Estimates, from a fitted model

ML-estimated Young modulus [GPa]:
Ba3Co2Ge4Zn3: 75
Sm0.1001Er0.567Yb0.667Lu0.667Si2O7: 190
Ni2N: 175
Sn4Y5: 90
GdO0.03B3.97: 305
CrRh2: 334
Sc0.24Yb1.76Si2O7 [C2/m]: 190
Fe7Ni: 180
Ca2RhSbTiZn22: 121
Nb2Ge0.73As0.27C: 280
Sc0.08V0.92C: 431
B2C2Sr: 206
As2GeMo5: 266
B4HfNTi4: 420
PRhZr: 264
Ba3C3N3Ni: 52
Ta0.5V0.5C [Fm-3m]: 492
NiAlCu2: 155
Ge2La7Nd2: 51
Ti0.34Nb0.66C: 504
BeLu2S4: 88
H6Li4Ru: 73
Ti0.87W0.13C: 486
AlCoPt: 192